Ba3Ca3Ge2O10 (Cmce), interstitial H by ML-hybrid DFT (HSE06) (remark: further charges may be stable) => E(+/0) - E_VBM 3.88 eV
GaS (P6₃/mmc), substitutional fluorine impurity at the sulfur site (FS) by ML-r²SCAN+rVV10 with HSE06 band edges (remark: further charges may be stable) => E(+/0) - E_VBM 1.19 eV
Ba₂AlSbO₆ (Fm-3m), substitutional boron impurity at the aluminum site (BAl) by ML-r²SCAN with HSE06 band edges (remark: further charges may be stable) => E(+/0) - E_VBM 0.87 eV
Ba₅Si₂N₆ (P2₁2₁2₁), interstitial barium (Baᵢ) by ML-hybrid DFT (HSE06) (remark: further charges may be stable) => E(+/0) - E_VBM 2.29 eV
ZnS (F-43m), vacancy on the sulfur sublattice (VS) by ML-r²SCAN with HSE06 band edges (remark: further charges may be stable) => E(+/0) - E_VBM 1.69 eV
AgNb3O8 (Cmcm, no. 63), Dy-for-Ag substitution by ML-hybrid DFT (HSE06) (remark: further charges may be stable; 4f levels left out) => E(+/0) - E_VBM 3.00 eV
Cu₃VS₄ (P-43m), substitutional phosphorus impurity at the sulfur site (P_S) by ML-r²SCAN with HSE06 band edges (remark: further charges may be stable) => E(+/0) - E_VBM 0.18 eV
CuHg₂BSe₄ (I-42m), substitutional aluminum impurity at the mercury site (AlHg) by ML-r²SCAN with HSE06 band edges (remark: further charges may be stable) => E(+/0) - E_VBM 0.79 eV
MgAs₂ (I4₁22), substitutional germanium impurity at the arsenic site (GeAs) by ML-r²SCAN with HSE06 band edges (remark: further charges may be stable) => E(+/0) - E_VBM 0.42 eV
Ca₂C (Fm-3m), interstitial calcium (Caᵢ) by ML-r²SCAN with HSE06 band edges (remark: further charges may be stable) => E(+/0) - E_VBM 1.22 eV
olivine Mg₂GeO₄, substitutional gallium impurity at the germanium site (GaGe) by ML-hybrid DFT (HSE06) (remark: further charges may be stable) => E(+/0) - E_VBM 0.42 eV
ordered K₁.₅Li₁.₅As (R-3m), substitutional iron impurity at the lithium site (FeLi) by ML-hybrid DFT (HSE06) (remark: further charges may be stable) => E(+/0) - E_VBM 1.03 eV
Ge₃ZrO₈ (I-42m), interstitial germanium (Geᵢ) by ML-r²SCAN with HSE06 band edges (remark: further charges may be stable) => E(+/0) - E_VBM 4.19 eV
Zn₂Si₂Sb₃P (C2), antisite silicon on the zinc sublattice (SiZn) by ML-hybrid DFT (HSE06) (remark: further charges may be stable) => E(+/0) - E_VBM 0.83 eV
TiO₂ (P4₂/mnm), substitutional fluorine impurity at the oxygen site (FO) by ML-DD-RSH-CAM (remark: further charges may be stable) => E(+/0) - E_VBM 3.45 eV
Au₂O(PoO₃)₂ (Pba2), interstitial gold (Auᵢ) by ML-r²SCAN+rVV10 with HSE06 band edges (remark: further charges may be stable) => E(+/0) - E_VBM 2.10 eV
Tl₂CeSe₃ (P2₁/m), antisite cerium on the thallium sublattice (CeTl) by ML-hybrid DFT (HSE06) (remark: further charges may be stable) => E(+/0) - E_VBM 0.93 eV
AgInSeS (Cc), substitutional niobium impurity at the silver site (NbAg) by ML-hybrid DFT (HSE06) (remark: further charges may be stable) => E(+/0) - E_VBM 1.15 eV
Sb₃AsO₁₀ (R3), interstitial oxygen (Oᵢ) by ML-DD-RSH-CAM (remark: further charges may be stable) => E(+/0) - E_VBM 2.89 eV
Nb2PS10 (P21212), As on S's site by ML-hybrid DFT (HSE06) (remark: further charges may be stable) => E(+/0) - E_VBM 0.20 eV
Mg4MnO5 (P-31m), N on O's site by ML-r²SCAN with HSE06 band edges (remark: further charges may be stable) => E(+/0) - E_VBM 0.71 eV
Mg₂ZnS₃ (Cmc2₁), vacancy on the sulfur sublattice (VS) by ML-DD-RSH-CAM (remark: further charges may be stable) => E(+/0) - E_VBM 2.83 eV
PtP2 (P21/c), P vacancy by ML-r²SCAN with HSE06 band edges (remark: further charges may be stable) => E(+/0) - E_VBM 0.53 eV
Cs₂AlTi₂BO₈ (Pna2₁), antisite boron on the titanium sublattice (BTi) by ML-hybrid DFT (HSE06) (remark: further charges may be stable) => E(+/0) - E_VBM 1.05 eV